Machine-learning estimates, not calculations

{"formula": "body-centered tetragonal Pa(110) grown on tetragonal Cu2CdSnS4(001)", "xc": "ML-predicted r²SCAN+rVV10", "remark": "this method failed a lab check: work of separation", "interface separation energy [J m-2]": 3.2}
{"formula": "Fm-3m Ag(111) on Fm-3m Rb2TeCl6(110)", "xc": "ML-predicted r²SCAN+rVV10", "remark": "this method failed a lab check: work of separation", "interface separation energy [J m-2]": 0.3}
{"formula": "Fddd TiSi2(010) on P-62m CaAgAs(10-10)", "xc": "ML-predicted r²SCAN+rVV10", "remark": "this method failed a lab check: work of separation", "interface separation energy [J m-2]": 2}
{"formula": "tetragonal Ta5Si3(101) grown on hexagonal GaN(10-10)", "xc": "ML-predicted r²SCAN+rVV10", "remark": "this method failed a lab check: work of separation", "interface separation energy [J m-2]": 2.6}
{"formula": "orthorhombic WP2(010) grown on cubic LaNi2(100)", "xc": "ML-predicted r²SCAN+rVV10", "interface separation energy [J m-2]": 3.2}
{"formula": "P42/mnm CrO2(100) on Pnma Ni2Si(100)", "xc": "ML-predicted r²SCAN+rVV10", "interface separation energy [J m-2]": 2}
{"formula": "hexagonal close-packed Os(10-10) grown on hexagonal LaZn5(11-21)", "xc": "ML-predicted r²SCAN+rVV10", "interface separation energy [J m-2]": 3.8}
{"formula": "calcium ferrite-type SrIn2O4(100) grown on trigonal SnSe2(0001)", "xc": "ML-predicted r²SCAN+rVV10", "interface separation energy [J m-2]": 0.4}
{"formula": "I4/mmm Pt2Si(101) on Cmcm CaSO4(001)", "xc": "ML-predicted r²SCAN+rVV10", "remark": "this method failed a lab check: work of separation", "interface separation energy [J m-2]": 0.4}
{"formula": "rock-salt ThGe(100) grown on orthorhombic NbB(010)", "xc": "ML-predicted r²SCAN+rVV10", "interface separation energy [J m-2]": 3}
{"formula": "orthorhombic PtGe(101) grown on hexagonal BN(0001)", "xc": "ML-predicted r²SCAN+rVV10", "remark": "this method failed a lab check: work of separation", "interface separation energy [J m-2]": 0.4}
{"formula": "body-centered cubic Li(100) grown on orthorhombic Li2PdO2(011)", "xc": "ML-predicted r²SCAN+rVV10", "remark": "this method failed a lab check: work of separation", "interface separation energy [J m-2]": 1.1}
{"formula": "Pm-3m LaZn(110) on Pm-3m PdCu3(100)", "xc": "ML-predicted r²SCAN+rVV10", "interface separation energy [J m-2]": 3}
{"formula": "cubic ScPd3(111) grown on hexagonal NdGa2(0001)", "xc": "ML-predicted r²SCAN+rVV10", "interface separation energy [J m-2]": 3}
{"formula": "bcc Cs(110) grown on hexagonal LiO(11-20)", "xc": "ML-predicted r²SCAN+rVV10", "remark": "this method failed a lab check: work of separation", "interface separation energy [J m-2]": 0.7}
{"formula": "cubic Cu3Au(100) grown on orthorhombic SrSn(001)", "xc": "ML-predicted r²SCAN+rVV10", "interface separation energy [J m-2]": 1.9}
{"formula": "cubic PdCu3(110) grown on orthorhombic FeAl6(100)", "xc": "ML-predicted r²SCAN+rVV10", "interface separation energy [J m-2]": 4}
{"formula": "Im-3m K(110) on P3121 B2O3(01-11)", "xc": "ML-predicted r²SCAN+rVV10", "remark": "this method failed a lab check: work of separation", "interface separation energy [J m-2]": 0.6}
{"formula": "orthorhombic K2PtS2(001) grown on trigonal Te(10-10)", "xc": "ML-predicted r²SCAN+rVV10", "interface separation energy [J m-2]": 0.3}
{"formula": "cubic YZn(110) grown on cubic KMnF3(100)", "xc": "ML-predicted r²SCAN+rVV10", "remark": "this method failed a lab check: work of separation", "interface separation energy [J m-2]": 2.2}
{"formula": "Pm-3m LaPb3(100) on I4/mmm NbGa3(001)", "xc": "ML-predicted r²SCAN+rVV10", "interface separation energy [J m-2]": 1.8}
{"formula": "cubic RhSi(110) grown on cubic ZnSe(110)", "xc": "ML-predicted r²SCAN+rVV10", "remark": "this method failed a lab check: work of separation", "interface separation energy [J m-2]": 0.8}
{"formula": "orthorhombic NiSi(001) grown on hexagonal LiPd(10-10)", "xc": "ML-predicted r²SCAN+rVV10", "interface separation energy [J m-2]": 3.4}
{"formula": "face-centered cubic Au(100) grown on orthorhombic V6Si5(010)", "xc": "ML-predicted r²SCAN+rVV10", "interface separation energy [J m-2]": 3.2}